Estimates from a network trained on simulations for real and hypothetical materials.

| Compound | Symmetry | System | Method | Remark | Result |
|---|---|---|---|---|---|
| AgBaSe3Y | P21/m | - | ML-r²SCAN and r²SCAN+rVV10 | - | electronic permittivity 6.36 |
| Mg6O8Zr | C2/m | (100) surface plane | ML-r2SCAN | - | surface energy 0.96 J/m² |
| a-Y0.6B0.4O1.5 on a single-layer molybdenum disulfide substrate | - | - | ML-r²SCAN with hybrid band edges | a learned potential made the glass; this method failed a lab check | electron barrier 3.43 eV |
| lithium zinc orthogermanate | Pmn21 | neutral Vac_O, O-rich limit | ML-r2SCAN | - | defect formation energy 4.25 eV |
| BiTaO4 | P2/c | Eu on Bi's site, in the growth that favours it most | ML-r²SCAN with HSE06 band edges | further charges may be stable | formation energy with Fermi level in mid gap 0.06 eV |
| chromium(110) on top of yttrium orthoaluminate (100) (orthorhombic perovskite structure) | - | - | ML-r²SCAN+rVV10 | this method failed a lab check | work of separation 2.00 J/m² |
| cubic potassium zinc fluoride (110) deposited on cubic silicon(110), fit 2 | - | - | ML-r²SCAN+rVV10 with HSE06 band edges | - | valence offset (film less substrate) -4.22 eV |
| Cs3Pr3Te6P2S7 | P-1 | (100) surface, from the bulk band edges | ML-r²SCAN+rVV10 | 4f levels left out | ionization potential 4.64 eV |
| film of crystalline W3ZrN4 on a-ZrO2 | - | - | ML-r2SCAN | a learned potential made the glass | unrelaxed work of separation 1.60 J/m² |
| ZrMo2 contact on indium phosphide (100) | - | - | ML-r²SCAN with HSE06 band edges | this method failed a lab check | electron barrier 0.28 eV |
| Sr3ScAgBi3S12 | P1 | - | ML-r²SCAN+rVV10 | - | shear modulus 20.5 GPa |
| Fd-3m ZnAl2S4(111) on Fm-3m SrTe(100) | - | - | ML-r²SCAN+rVV10 with HSE06 band edges | - | valence offset (film less substrate) -1.14 eV |